Properties of LaRu₂Se₂ (I4/mmm)
ML-estimated specific resistance: 209 microhm-centimetres
Update: Sb0.1V0.9C0.876 ML-estimated electrical resistivity is 78 μΩ cm.